Estimated by a model fitted to DFT

the Im-3m Nb(110)/I4/mmm Pt2Si(101) interface was studied in estimated r²SCAN+rVV10, where its work of separation equals 3.84 J/m2.
Within estimated r²SCAN+rVV10, the P6/mmm YbSi2(11-20)/C2/m Hf2Te(100) interface is found to have a work of separation of 1.56 J/m2.
Within estimated r²SCAN+rVV10, the P63/mmc Ti(0001)/P63/mcm Y5Si3(10-10) interface is found to have a work of separation of 3.22 J/m2.
the R-3m BaTiF6(10-10)/I222 Ag2BaSnS4(001) interface was studied in estimated r²SCAN+rVV10, where its work of separation equals 0.49 J/m2.
Within estimated r²SCAN+rVV10, the I4/mcm Nb5Si3(100)/Fm-3m GdSb(100) interface is found to have a work of separation of 2.53 J/m2.
the Pm-3m NdZn(100)/Fd-3m HfW2(110) interface was studied in estimated r²SCAN+rVV10, where its work of separation equals 3.61 J/m2.
Within estimated r²SCAN+rVV10, Fm-3m RbH(110) on C2/m Ga2O3(100) is found to have a work of separation of 0.98 J/m2.
the Pm-3m TiRe(100)/Fm-3m GeTe(111) interface was studied in estimated r²SCAN+rVV10 (remark: this method failed a lab check: work of separation), where its work of separation equals 3.09 J/m2.
the R-3c Cr2O3(01-12)/4H SiC(11-20) interface was studied in estimated r²SCAN+rVV10, where its work of separation equals 3.6 J/m2.
Within estimated r²SCAN+rVV10, the I-4 Zr3Te(110)/Fm-3m Co2FeSi(110) interface is found to have a work of separation of 4.14 J/m2.
Fd-3m CoAl2O4(111) on C2/c Ta2O5(100) was studied in estimated r²SCAN+rVV10, where its work of separation equals 1.82 J/m2.
the P63/mmc Co(10-10)/P42/mnm SnO2(110) interface was studied in estimated r²SCAN+rVV10 (remark: this method failed a lab check: work of separation), where its work of separation equals 1.59 J/m2.